Machine-learning estimates, not calculations

Compound  System  Functional  Migration barrier [eV]
3C-SiC  migration of the copper interstitial, q = 0  ML-estimated r2SCAN  1.5
tetragonal ZrO2  migration of the germanium interstitial, q = +4  surrogate r2SCAN  2.42